## RbTaTeO6 (112) surface in Imma
ML-r²SCAN results
surface energy: 1.22 J/m2

## Sc6CoCu in P4_2/mnm
ML-r²SCAN results
modulus of rigidity: 34.1 GPa